# Properties predicted by machine learning for real and hypothetical materials

We ran ML-r2SCAN+rVV10 on Tl$_2$SiTe$_2$Se in P2$_1$/c and found that its bulk modulus K is 20 GPa.